compound  space group  functional  ideal solar cell efficiency η (thickness L = 0.5 μm, direct absorption) [%]
Cl₆InSb  P2₁/c, no. 14  ML-r2SCAN+rVV10 shifted to the HSE06 gap  0
Ca₂Cl₂Fe₂SSe₃  P1, no. 1  ML-r2SCAN+U shifted to the HSE06 gap  16
Br₆HgRbTl  P312, no. 149  ML-r2SCAN+rVV10 shifted to the HSE06 gap  7
BaSrTiSe4  P21/m  ML-r2SCAN+rVV10 shifted to the HSE06 gap  6
BiFMoO₄  P2₁/c, no. 14  ML-r2SCAN shifted to the HSE06 gap  0
LiLaMo3O8  P3m1  ML-r2SCAN+U shifted to the HSE06 gap  15
Mg(HF)(AsF6)2  P21/c  ML-r2SCAN shifted to the HSE06 gap  0
B₁₀C₁₅N₄O₂  P1̄, no. 2  ML-r2SCAN+rVV10 shifted to the HSE06 gap  23
Br₈Na₆Sr  Fm3̄m, no. 225  ML-r2SCAN+rVV10 shifted to the HSE06 gap  0
CaHf₂MnSe₆  P3̄1m, no. 162  ML-r2SCAN shifted to the HSE06 gap  17
Ba₂F₆Ru  Cmce, no. 64  ML-r2SCAN shifted to the HSE06 gap  0
Cl₄InK₂Rb  P2/m, no. 10  ML-r2SCAN+rVV10 shifted to the HSE06 gap  0
C₁₅H₁₁NbOS₂  I4₁/a, no. 88  ML-r2SCAN+rVV10 shifted to the HSE06 gap  5
As₂InLi₃S₃Te₃  R3̄m, no. 166  ML-r2SCAN+rVV10 shifted to the HSE06 gap  20
Fe₃MnSe₄  Cm, no. 8  ML-r2SCAN shifted to the HSE06 gap  21
AgF₆MgNi  P1, no. 1  ML-r2SCAN shifted to the HSE06 gap  19